Machine-learning estimates, not calculations

Within estimated r2SCAN+rVV10, Pt2Si3(0001) on top of platinum silicide (011) is found to have an interfacial work of separation of 2.44 J/m^2.
vanadium(110) on titanium monosilicide (110) (FeB type) was studied in estimated r2SCAN+rVV10 (remark: this method has passed no lab check, and failed one on pairs that react), where its interfacial work of separation equals 4.12 J/m^2.
Within estimated r2SCAN+rVV10, ruthenium aluminide (110) on tungsten dioxide (100) (tugarinovite type) (remark: this method has passed no lab check, and failed one on pairs that react) is found to have an interfacial work of separation of 2.3 J/m^2.
Within estimated r2SCAN+rVV10, P63/mmc Ru2B3(10-10) on Fd-3m LaMg2(110) is found to have an interfacial work of separation of 3.12 J/m^2.
ditantalum nitride (10-10) on top of TbMg(110) was studied in estimated r2SCAN+rVV10, where its interfacial work of separation equals 2.82 J/m^2.
yttrium(0001) on silica(100) (rutile structure) was studied in estimated r2SCAN+rVV10 (remark: this method failed a lab check: a work of adhesion's change between two substrates), where its interfacial work of separation equals 1.79 J/m^2.
Within estimated r2SCAN+rVV10, tantalum diboride (10-11) on top of Bi2Te2Se(0001) (remark: this method failed a lab check: work of separation) is found to have an interfacial work of separation of 0.6 J/m^2.
Within estimated r2SCAN+rVV10, ruthenium dioxide (100) on top of PtIn2(110) is found to have an interfacial work of separation of 1.71 J/m^2.
Within estimated r2SCAN+rVV10, scandium monoselenide (100) on top of Ti5Al2C3(0001) is found to have an interfacial work of separation of 2.46 J/m^2.
AlB2-type yttrium disilicide (10-10) on top of VIr3(110) was studied in estimated r2SCAN+rVV10, where its interfacial work of separation equals 4.81 J/m^2.
La10Si8O3(10-10) on top of TaRu(110) was studied in estimated r2SCAN+rVV10, where its interfacial work of separation equals 3.11 J/m^2.
Within estimated r2SCAN+rVV10, monoclinic molybdenum dioxide (010) on top of VTc(111) is found to have an interfacial work of separation of 3.13 J/m^2.
Within estimated r2SCAN+rVV10, lead(001) on zirconium carbide (110) (rock salt type) (remark: this method has passed no lab check, and failed one on pairs that react) is found to have an interfacial work of separation of 2.13 J/m^2.
fcc cobalt(111) on top of dinickel germanide (101) was studied in estimated r2SCAN+rVV10, where its interfacial work of separation equals 3.71 J/m^2.
P63/mmc Pm(0001) on P21/m HfTe3(001) was studied in estimated r2SCAN+rVV10, where its interfacial work of separation equals 2.16 J/m^2.
Within estimated r2SCAN+rVV10, V8N(110) on top of copper gallium oxide (01-12) (remark: this method failed a lab check: work of separation) is found to have an interfacial work of separation of 2.82 J/m^2.
Within estimated r2SCAN+rVV10, PdGa(100) on top of sodium(111) is found to have an interfacial work of separation of 1.36 J/m^2.
Within estimated r2SCAN+rVV10, nickel antimonide (0001) on top of trimolybdenum silicide (111) is found to have an interfacial work of separation of 4.77 J/m^2.
Within estimated r2SCAN+rVV10, YCo5(10-10) on top of Ba2ZnN2(101) (remark: this method failed a lab check: work of separation) is found to have an interfacial work of separation of 0.85 J/m^2.
Within estimated r2SCAN+rVV10, PZT 50/50 (110) [perovskite (100)] on top of InGaP2(001) [zincblende (100)] is found to have an interfacial work of separation of 1.32 J/m^2.
Within estimated r2SCAN+rVV10, silver(100) on top of niobium diselenide (0001) is found to have an interfacial work of separation of 1.25 J/m^2.
Within estimated r2SCAN+rVV10, cadmium(0001) on hafnium oxide (100) (polar orthorhombic hafnia structure) (remark: this method failed a lab check: a work of adhesion's change between two substrates) is found to have an interfacial work of separation of 0.55 J/m^2.
nickel germanide (101) on top of Sr4As2O(110) was studied in estimated r2SCAN+rVV10 (remark: this method failed a lab check: work of separation), where its interfacial work of separation equals 1.18 J/m^2.
Ag3AsSe3(11-20) on top of tetragonal germanium dioxide (100) was studied in estimated r2SCAN+rVV10, where its interfacial work of separation equals 0.28 J/m^2.
Within estimated r2SCAN+rVV10, YMg(100) on top of tetragonal molybdenum dioxide (100) is found to have an interfacial work of separation of 3.39 J/m^2.
platinum(111) on top of Nb2Se3(10-1) was studied in estimated r2SCAN+rVV10, where its interfacial work of separation equals 1.59 J/m^2.
cobalt aluminide (110) on B-terminated ditantalum boride (001) (CuAl2 type) was studied in estimated r2SCAN+rVV10 (remark: this method has passed no lab check, and failed one on pairs that react), where its interfacial work of separation equals 4.2 J/m^2.
erbium(10-10) on top of iron diphosphide (101) was studied in estimated r2SCAN+rVV10 (remark: this method failed a lab check: work of separation), where its interfacial work of separation equals 3.78 J/m^2.
lanthanum(111) on strontium oxide (110) (rock salt type) was studied in estimated r2SCAN+rVV10 (remark: this method failed a lab check: a work of adhesion's change between two substrates), where its interfacial work of separation equals 1.63 J/m^2.
Within estimated r2SCAN+rVV10, Ba2Nb5O9(001) on top of nickel monoboride (010) is found to have an interfacial work of separation of 1.9 J/m^2.
Within estimated r2SCAN+rVV10, Hf2Ge(211) on top of platinum manganese (001) is found to have an interfacial work of separation of 3.61 J/m^2.
Within estimated r2SCAN+rVV10, copper(110) on top of ruthenium aluminide (100) is found to have an interfacial work of separation of 4.05 J/m^2.